tetragonal Ba$_{20}$CaAg$_{10}$Pd$_3$ (I-4, No. 82) was studied in ML-DFT (r2SCAN), where its largest principal value of ω$_p$ equals 1.48 eV.
Within ML-r²SCAN+rVV10, triclinic As$_{10}$Se$_6$S$_4$O$_5$ (P1, No. 1) is found to have a F$_{vib}$(200 K) of 15.5 meV per atom.